Surrogate-model predictions for known or invented materials:

Within ML-HSE06 on a learned potential's paths, interstitial Eu diffusion in Eu4SI6 in P6_3mc, no. 186 (ion charge: 2, path: the easiest) is found to have a migration barrier E_m of 1.76 eV.

the GaAsSb (Sb content 81.25%)–In0.625Al0.375As0.875P0.125 heterointerface grown on InP(001) was studied in ML-HSE06 with spin–orbit coupling (remark: this method failed a lab check), where its ΔE_c (second layer relative to the first layer) equals -0.31 eV.

Rb3Cu2PdF9 in C2 was studied in ML-r2SCAN+U, where its shear modulus equals 22.1 GPa.

a SiB(110) slab in Pbca, no. 61 was studied in ML-r2SCAN, where its ionization potential equals 4.91 eV.

the yttrium molybdenum manganese oxide Y8MoMn7O24 in P-1, no. 2 was studied in ML-r2SCAN+U, where its K_0 equals 172 GPa.

Within ML-r2SCAN, the magnesium scandium aluminum oxide MgScAlO4 in P4_122, no. 91 (remark: without LO-TO splitting) is found to have a highest phonon wavenumber at q = 0 (without LO–TO splitting) of 738 cm-1.

the hafnium gallium carbide HfGa4C4 in R-3m, no. 166 was studied in ML-HSE06, where its predicted bandgap equals 0.00 eV.

Within ML-r2SCAN, V2Co9Ga in P4/mmm is found to have a shear modulus of 87 GPa.